Output of a DFT surrogate for known or invented materials (not calculations):

single-layer α-In₂Se₃ (tetrahedral In down) supported on ZrN(100) was studied in ML-r²SCAN+rVV10 with HSE06 band edges (remark: this method failed a lab check), where its electron barrier equals -0.02 eV.